Surrogate-model predictions

crystal & space group & case & method & migration barrier [eV] \\
\hline
wurtzite aluminum nitride & - & Ta hopping between interstitial positions, q = +1 & ML-r2SCAN meta-GGA & 1.84 \\
SiC & F-43m & Re migration by the interstitial mechanism, 3C, charge -1 & estimated r2SCAN meta-GGA & 2.24 \\
cuprite cuprous oxide & - & Si hopping between interstitial positions, q = +4 & ML-estimated r2SCAN meta-GGA & 1.04 \\
β-gallium oxide & - & Si hopping between interstitial positions, q = +2 & ML-HSE06 hybrid DFT & 1 \\
zinc blende cadmium telluride & - & Co hopping between interstitial positions, q = +2 & surrogate r2SCAN meta-GGA & 0.49 \\
zinc blende ZnSe & - & In hopping between interstitial positions, q = +1 & ML-r2SCAN meta-GGA & 1.04 \\
BeO & P63mc & vanadium migration by the interstitial mechanism, wurtzite, charge +2 & ML-r2SCAN meta-GGA & 2.09 \\
θ-alumina & - & C hopping between interstitial positions, q = +2 & surrogate r2SCAN meta-GGA & 1.33 \\
tetragonal zirconia & - & Zr-vacancy-assisted migration of Zr-site Si, q = -4 & ML-predicted HSE06 hybrid DFT & 2.79 \\
wurtzite gallium nitride & - & Cr hopping between interstitial positions, q = +1 & ML-estimated r2SCAN meta-GGA & 1.33 \\
wurtzite zinc oxide & - & S hopping between interstitial positions, q = -2 & estimated HSE06 hybrid DFT & 1.06 \\
ordered ferroelectric Hf$_{0.5}$Zr$_{0.5}$O$_2$ & - & Ga hopping between interstitial positions, q = -1 & ML-estimated HSE06 hybrid DFT & 1.14 \\
zinc blende boron arsenide & - & Pt hopping between interstitial positions, q = +1 & surrogate r2SCAN meta-GGA & 1.25 \\
garnet YAG & - & Cr hopping between interstitial positions, q = +3 & estimated HSE06 hybrid DFT & 1.08 \\
rock salt zirconium nitride & - & Zr-vacancy-assisted migration of Zr-site S & ML-r2SCAN meta-GGA & 3.34 \\
zinc blende ZnS & - & Be hopping between interstitial positions, q = +2 & estimated r2SCAN meta-GGA & 0.8 \\
Ge & Fd-3m & W migration by the vacancy mechanism, diamond-cubic, on Ge's site, paired with a vacancy of Ge, charge 0 & estimated r2SCAN meta-GGA & 1.84 \\
C54 titanium disilicide & - & Si-vacancy-assisted migration of Si-site H & surrogate r2SCAN meta-GGA & 0.73 \\
hexagonal lanthanum oxide & - & P hopping between interstitial positions, q = +3 & estimated r2SCAN meta-GGA & 1.92 \\
bixbyite indium oxide & - & Sr hopping between interstitial positions, q = +2 & ML-r2SCAN meta-GGA & 1.78 \\
fcc nickel & - & Ni-vacancy-assisted migration of Ni-site Ca & ML-r2SCAN meta-GGA & 1.56 \\
β-silicon nitride & - & Hf hopping between interstitial positions, q = +4 & ML-predicted r2SCAN meta-GGA & 0.78 \\
polar orthorhombic hafnium oxide & - & N hopping between interstitial positions, q = -1 & ML-estimated r2SCAN meta-GGA & 0.93 \\
YOF & R-3m & Cr migration by the interstitial mechanism, rhombohedral, charge +3 & ML-predicted HSE06 hybrid DFT & 2.34 \\